Surrogate-model predictions

We ran ML-estimated HSE06 on C on N's site next to Nb on Si's site in β-Si3N4 in P63/m and found that its binding energy of the complex ((C_N–Nb_Si)′ from C_N′ + Nb_Si×, energy released on pairing) is 0.13 eV.

When the tin-sulfur pair (Sn_Si–S_C) in 4H-SiC in P63mc is calculated with ML-predicted HSE06, the binding energy of the complex ((S_C–Sn_Si)•• from S_C•• + Sn_Si×, energy released on pairing) is -0.14 eV.

When the vacancy-lithium pair (Va_Al–Li_Al) in rhombohedral perovskite LaAlO3 is calculated with ML-estimated HSE06, the binding energy of the complex ((Li_Al–Va_Al)′′′′ from Li_Al′ + Va_Al′′′, energy released on pairing) is -0.09 eV.

We ran ML-HSE06 on the vacancy-arsenic pair (Va_O–As_Zr) in m-ZrO2 and found that its binding energy of the complex ((As_Zr–Va_O)••• from As_Zr• + Va_O••, energy released on pairing) is 0.38 eV.

When the tungsten-antimony pair (W_Zn–Sb_Zn) in ZnTe is calculated with surrogate HSE06, the binding energy of the complex ((Sb_Zn–W_Zn)′ from Sb_Zn′ + W_Zn×, energy released on pairing) is 0.3 eV.

When the chlorine-scandium pair (Cl_i–Sc_Sn) in cassiterite (SnO2) is calculated with ML-estimated HSE06, the binding energy of the complex ((Sc_Sn–Cl_i)•• from Sc_Sn• + Cl_i•, energy released on pairing) is 1.02 eV.

We ran ML-predicted HSE06 on the carbon-carbon pair (C_Zn–C_O) in ZnO and found that its binding energy of the complex ((C_O–C_Zn)•• from C_O× + C_Zn••, energy released on pairing) is 1.89 eV.

We ran ML-estimated HSE06 on the magnesium-copper pair (Mg_Ti–Cu_Ti) in tetragonal SrTiO3 and found that its binding energy of the complex (neutral pair from neutral constituents, energy released on pairing) is 0.62 eV.

When the lithium-manganese pair (Li_i–Mn_Ge) in Ge is calculated with surrogate HSE06, the binding energy of the complex (EF = Ev + Eg/2, energy released on pairing) is 0.44 eV.

When the nitrogen-lithium pair (N_i–Li_i) in monoclinic HfO2 in P21/c is calculated with surrogate HSE06, the binding energy of the complex ((Li_i–N_i)••• from Li_i• + N_i••, energy released on pairing) is -0.17 eV.

When the potassium-potassium pair (K_i–K_Ge) in zinc-blende SiGe (long-range-ordered alloy) is calculated with estimated HSE06, the binding energy of the complex ((K_Ge–K_i)•• from K_Ge• + K_i•, energy released on pairing) is 0.27 eV.

We ran ML-estimated HSE06 on the strontium-carbon pair (Sr_Ga–C_As) in GaAs and found that its binding energy of the complex (p-type limit, EF = Ev, energy released on pairing) is 0.76 eV.

When the zirconium-gallium pair (Zr_Si–Ga_Si) in zircon-type HfSiO4 is calculated with ML-estimated HSE06, the binding energy of the complex ((Ga_Si–Zr_Si)′′′ from Ga_Si′ + Zr_Si′′, energy released on pairing) is -0.35 eV.

When the fluorine-carbon pair (F_i–C_N) in GaN is calculated with surrogate HSE06, the binding energy of the complex (neutral pair from neutral constituents, energy released on pairing) is 1.78 eV.

We ran ML-estimated HSE06 on Al on Zn's site next to S on O's site in InGaZnO4 in P2/m (an ordered alloy) and found that its binding energy of the complex ((Al_Zn–S_O)••••• from Al_Zn• + S_O••••, energy released on pairing) is -1.69 eV.

We ran ML-predicted HSE06 on the complex formed by vanadium at an interstitial site and a calcium atom occupying a gallium lattice site in monoclinic Ga2O3 and found that its binding energy of the complex (n-type limit, EF = Ec, energy released on pairing) is 0.47 eV.

We ran ML-predicted HSE06 on the copper-potassium pair (Cu_i–K_Hf) in HfZrO4 in Pc (long-range-ordered alloy) and found that its binding energy of the complex (neutral pair from neutral constituents, energy released on pairing) is 5.57 eV.

When the iodine-carbon pair (I_P–C_Ga) in GaP is calculated with surrogate HSE06, the binding energy of the complex ((C_Ga–I_P)′ from C_Ga′ + I_P×, energy released on pairing) is 1.66 eV.

When the hydrogen-silicon pair (H_i–Si_Cu) in Cu2O in Pn-3m is calculated with surrogate HSE06, the binding energy of the complex (neutral pair from neutral constituents, energy released on pairing) is 1.25 eV.

When the oxygen-aluminum pair (O_Si–Al_Si) in Si is calculated with surrogate HSE06, the binding energy of the complex (EF = Ev + Eg/2, energy released on pairing) is 1.75 eV.

When I on O's site next to Mg on Ti's site in rutile TiO2 in P42/mnm is calculated with ML-HSE06, the binding energy of the complex ((I_O–Mg_Ti)• from I_O••• + Mg_Ti′′, energy released on pairing) is 0.77 eV.

When the titanium-tantalum pair (Ti_Sc–Ta_Sc) in C-type Sc2O3 is calculated with ML-estimated HSE06, the binding energy of the complex ((Ta_Sc–Ti_Sc)••• from Ta_Sc•• + Ti_Sc•, energy released on pairing) is -0.28 eV.

When In on Ge's site next to Zn on Ge's site in rutile GeO2 in P42/mnm is calculated with ML-HSE06, the binding energy of the complex (neutral pair from neutral constituents, energy released on pairing) is 0.74 eV.

We ran ML-HSE06 on the lithium-strontium pair (Li_i–Sr_Si) in Si2N2O in Cmc21 and found that its binding energy of the complex (EF = Ev + Eg/2, energy released on pairing) is 2.34 eV.